Output of a DFT surrogate (not calculations):

With ML-r2SCAN meta-GGA, we obtain for Ag2CdGa2In4Ti5 in Cmm2 a density of 7.37 g cm⁻³.

With ML-r2SCAN meta-GGA, we obtain for Al6Ge in C222 a density of 3.30 g cm⁻³.

With ML-r2SCAN meta-GGA, we obtain for Ru2Si2Sn in C2/m a density of 7.94 g cm⁻³.

With ML-r2SCAN+rVV10, we obtain for CdLi2S4Sn in P2_1 a density of 3.43 g cm⁻³.

With ML-r2SCAN meta-GGA, we obtain for Na3LiZn2H8 in P-3m1 a density of 2.22 g cm⁻³.

With ML-r2SCAN meta-GGA, we obtain for AgCu2Se2 in P-42_1m a density of 6.77 g cm⁻³.

With ML-r2SCAN+rVV10, we obtain for ClF3H6N2O4Se8 in P-1 a density of 3.56 g cm⁻³.

Calculations on B4C4Sc3W2 in R-3m with ML-DFT (PBEsol) yield a density of 7.57 g cm⁻³.

With ML-r2SCAN meta-GGA, we obtain for nickel stannate (NiSnO3) in P2_1/c a density of 6.85 g cm⁻³.

Calculations on AlAu6Ge2 in C2/m with ML-DFT (PBEsol) yield a density of 13.8 g cm⁻³.

Calculations on AsBiSc5Si2 in Cmce with ML-r2SCAN meta-GGA yield a density of 4.94 g cm⁻³.

With ML-r2SCAN meta-GGA, we obtain for AgCrS3Sn in Cmcm a density of 4.89 g cm⁻³.

With ML-r2SCAN meta-GGA, we obtain for La3Co2Ge3 in Cmcm a density of 7.01 g cm⁻³.

Calculations on Be9La2N8 in P6_3/mmc with ML-r2SCAN meta-GGA yield a density of 4.41 g cm⁻³.

Calculations on Cu2Ge6Si3Sn2 in I-42m with ML-r2SCAN+rVV10 yield a density of 5.25 g cm⁻³.

Calculations on cobalt disulfide (CoS2) in Pnma with ML-r2SCAN+rVV10 yield a density of 4.75 g cm⁻³.